Surrogate-model predictions for real and hypothetical materials (not calculations)

Compound & Functional & Remark & Schottky barrier to the conduction band [eV] \\
\hline
AgAlO$_{2}$(10$\bar{1}$0) (P6$_{3}$/mmc) contacted by Nb$_{3}$S$_{4}$(11$\bar{2}$0) (P6$_{3}$/m) & ML-r2SCAN+rVV10 with HSE06 band edges & this method failed a lab check & 0.75 \\
Cs$_{2}$PbCl$_{6}$(100) (Fm$\bar{3}$m) contacted by IrO$_{2}$(101) (P4$_{2}$/mnm) & ML-r2SCAN+rVV10 with HSE06 band edges & this method failed a lab check & 0.22 \\
ErAuSn(110) (F$\bar{4}$3m) contacted by Pd$_{3}$Sn(111) (Pm$\bar{3}$m) & ML-r2SCAN+rVV10 with HSE06 band edges & this method failed a lab check; 4f levels left out & 0.10 \\
GaP(110) (F$\bar{4}$3m) contacted by V$_{2}$C(110) (Pbcn) & ML-r2SCAN+rVV10 with HSE06 band edges & this method failed a lab check & 1.30 \\
SrMg$_{2}$N$_{2}$(0001) (P$\bar{3}$m1) contacted by Sn(100) (I4$_{1}$/amd) & ML-r2SCAN+rVV10 with HSE06 band edges & this method failed a lab check & 1.72 \\
Sr$_{3}$Ti$_{2}$O$_{7}$(001) (I4/mmm) contacted by Pd(111) (Fm$\bar{3}$m) & ML-r2SCAN+rVV10 with HSE06 band edges & this method failed a lab check & 1.19 \\
AlN(11$\bar{2}$0) (P6$_{3}$mc) contacted by Ir(111) (Fm$\bar{3}$m) & ML-r2SCAN+rVV10 with HSE06 band edges & this method failed a lab check & 3.20 \\
ZnTe(100) (F$\bar{4}$3m) contacted by Sc$_{2}$C(01$\bar{1}$1) (P$\bar{3}$m1) & ML-r2SCAN+rVV10 with HSE06 band edges & this method failed a lab check & 0.89 \\
IrF$_{3}$(0001) (R$\bar{3}$c) contacted by Ti$_{2}$AlN(0001) (P6$_{3}$/mmc) & ML-r2SCAN+rVV10 with HSE06 band edges & this method failed a lab check & 1.62 \\
Pnma Ru2Si(001) on Pnma BeAl2O4(100) & ML-r2SCAN+rVV10 with HSE06 band edges & this method failed a lab check & 4.91 \\
MnTe(10$\bar{1}$0) (P6$_{3}$/mmc) contacted by Ta$_{2}$GaC(0001) (P6$_{3}$/mmc) & ML-r2SCAN+rVV10 with HSE06 band edges & this method failed a lab check & 0.86 \\
GaAsO$_{4}$(01$\bar{1}$2) (P3$_{1}$21) contacted by ScAl$_{3}$(111) (Pm$\bar{3}$m) & ML-r2SCAN+rVV10 with HSE06 band edges & this method failed a lab check & 0.56 \\